Machine-learning estimates, not calculations

When a Co$_{2}$MnSn(100) (Fm$\bar{3}$m)/TaN(100) (Fm$\bar{3}$m) stack is calculated with surrogate r2SCAN+rVV10, the work of separation W$_{sep}$ is 4.09 J m⁻².

When an Ag$_{5}$SbS$_{4}$(010) (Cmc2$_{1}$)/Ba$_{2}$Bi$_{2}$O$_{5}$(10$\bar{1}$) (P2$_{1}$/c) stack is calculated with surrogate r2SCAN+rVV10, the work of separation W$_{sep}$ is 0.43 J m⁻².

We ran surrogate r2SCAN+rVV10 on a BaAg$_{2}$(112) (Imma)/CoPt(001) (P4/mmm) stack and found that its work of separation W$_{sep}$ is 2.44 J m⁻².

We ran surrogate r2SCAN+rVV10 on I4/mcm Zr2Si(211) on P4/mmm TiAlN2(001) [rock salt (100)] and found that its work of separation W$_{sep}$ is 2.62 J m⁻².

When Pbcn W2C(111) on R-3 MgPdF6(01-12) is calculated with surrogate r2SCAN+rVV10 (remark: this method failed a lab check: work of separation), the work of separation W$_{sep}$ is 4.08 J m⁻².

We ran surrogate r2SCAN+rVV10 on a Mo$_{5}$Ge$_{3}$(110) (I4/mcm)/Al$_{2}$O$_{3}$(01$\bar{1}$2) (R$\bar{3}$c) stack (remark: this method failed a lab check: work of separation) and found that its work of separation W$_{sep}$ is 1.32 J m⁻².

When a BaPd(010) (Cmcm)/Ni$_{3}$S$_{2}$(10$\bar{1}$1) (R32) stack is calculated with surrogate r2SCAN+rVV10, the work of separation W$_{sep}$ is 1.36 J m⁻².

When a K$_{2}$PtS$_{2}$(001) (Immm)/Li$_{2}$Se(110) (Fm$\bar{3}$m) stack is calculated with surrogate r2SCAN+rVV10, the work of separation W$_{sep}$ is 0.46 J m⁻².

When an InBi(102) (P4/nmm)/ZrO$_{2}$(110) (Fm$\bar{3}$m) stack is calculated with surrogate r2SCAN+rVV10 (remark: this method failed a lab check: work of separation), the work of separation W$_{sep}$ is 0.62 J m⁻².

We ran surrogate r2SCAN+rVV10 on Ta(110) on TaB(111) (CrB structure) (remark: this method has passed no lab check, and failed one on pairs that react) and found that its work of separation W$_{sep}$ is 5.17 J m⁻².

We ran surrogate r2SCAN+rVV10 on a NiSi(111) (Pnma)/Cr(110) (Im$\bar{3}$m) stack and found that its work of separation W$_{sep}$ is 4.46 J m⁻².

When I41md NbP(001) on Cmcm CaAg(010) is calculated with surrogate r2SCAN+rVV10, the work of separation W$_{sep}$ is 2 J m⁻².

We ran surrogate r2SCAN+rVV10 on Cmcm ZrSi2(010) on Cmcm AgCuS(010) (remark: this method failed a lab check: work of separation) and found that its work of separation W$_{sep}$ is 2.34 J m⁻².

When Fd-3m MgCu2(111) on P63/mcm Y5Ge3(0001) is calculated with surrogate r2SCAN+rVV10, the work of separation W$_{sep}$ is 2.74 J m⁻².

We ran surrogate r2SCAN+rVV10 on a ZrS$_{3}$(001) (P2$_{1}$/m)/ScAlO$_{3}$(001) (Pnma) stack and found that its work of separation W$_{sep}$ is 0.4 J m⁻².

When a BaSe(100) (Fm$\bar{3}$m)/BiVO$_{4}$(010) (C2/c) stack is calculated with surrogate r2SCAN+rVV10, the work of separation W$_{sep}$ is 0.57 J m⁻².

We ran surrogate r2SCAN+rVV10 on a Co(110) (Fm$\bar{3}$m)/YSi$_{2}$(10$\bar{1}$1) (P6/mmm) stack and found that its work of separation W$_{sep}$ is 3.54 J m⁻².

When a Pt$_{3}$Te$_{4}$(0001) (R$\bar{3}$m)/Pd$_{2}$B(010) (Pnnm) stack is calculated with surrogate r2SCAN+rVV10, the work of separation W$_{sep}$ is 1.33 J m⁻².

We ran surrogate r2SCAN+rVV10 on a Zr(10$\bar{1}$1) (P6$_{3}$/mmc)/TaMoN(001) (P4/nmm) stack and found that its work of separation W$_{sep}$ is 3.39 J m⁻².

We ran surrogate r2SCAN+rVV10 on a film of Al(001) on rock salt-type BaO(001) (remark: this method failed a lab check: a work of adhesion's change between two substrates) and found that its work of separation W$_{sep}$ is 1.07 J m⁻².

We ran surrogate r2SCAN+rVV10 on Fm-3m Au(110) on P4mm BaTiO3(100) (remark: this method failed a lab check: work of separation) and found that its work of separation W$_{sep}$ is 1.08 J m⁻².

We ran surrogate r2SCAN+rVV10 on a TiSi$_{2}$(010) (Cmcm)/VRh$_{3}$(100) (Pm$\bar{3}$m) stack and found that its work of separation W$_{sep}$ is 4.83 J m⁻².

We ran surrogate r2SCAN+rVV10 on a TaB$_{2}$(10$\bar{1}$2) (P6/mmm)/BaZnO$_{2}$(01$\bar{1}$2) (P3$_{1}$21) stack (remark: this method failed a lab check: work of separation) and found that its work of separation W$_{sep}$ is 1.91 J m⁻².

When a Sb$_{2}$S$_{3}$(100) (Pnma)/BeSe(100) (F$\bar{4}$3m) stack is calculated with surrogate r2SCAN+rVV10, the work of separation W$_{sep}$ is 0.42 J m⁻².

We ran surrogate r2SCAN+rVV10 on a film of Ag(001) on fluorite-type CeO$_{2}$(111) (remark: this method failed a lab check: a work of adhesion's change between two substrates) and found that its work of separation W$_{sep}$ is 0.93 J m⁻².

When a Co(100) (Fm$\bar{3}$m)/RhSi(100) (P2$_{1}$3) stack is calculated with surrogate r2SCAN+rVV10, the work of separation W$_{sep}$ is 3.71 J m⁻².

We ran surrogate r2SCAN+rVV10 on a Ti$_{3}$Ge(110) (I$\bar{4}$)/ZnWO$_{4}$(010) (P2/c) stack (remark: this method failed a lab check: work of separation) and found that its work of separation W$_{sep}$ is 2.15 J m⁻².

When an Yb(111) (Fm$\bar{3}$m)/GdNbO$_{4}$(22$\bar{1}$) (C2/c) stack is calculated with surrogate r2SCAN+rVV10 (remark: this method failed a lab check: work of separation), the work of separation W$_{sep}$ is 1.64 J m⁻².

We ran surrogate r2SCAN+rVV10 on a Ho(0001) (P6$_{3}$/mmc)/K$_{2}$SO$_{4}$(001) (Pnma) stack (remark: this method failed a lab check: work of separation) and found that its work of separation W$_{sep}$ is 0.47 J m⁻².

We ran surrogate r2SCAN+rVV10 on Mo(110) on Li-ended LiAlO2(101) (γ-LiAlO2 structure) (remark: this method failed a lab check: a work of adhesion's change between two substrates) and found that its work of separation W$_{sep}$ is 0.9 J m⁻².

We ran surrogate r2SCAN+rVV10 on a CdTe(100) (F$\bar{4}$3m)/Ba$_{2}$ZnN$_{2}$(101) (I4/mmm) stack and found that its work of separation W$_{sep}$ is 1.11 J m⁻².

We ran surrogate r2SCAN+rVV10 on a film of Be(0001) on ZrO$_{2}$(210) (polar orthorhombic hafnia type) (remark: this method failed a lab check: a work of adhesion's change between two substrates) and found that its work of separation W$_{sep}$ is 1.19 J m⁻².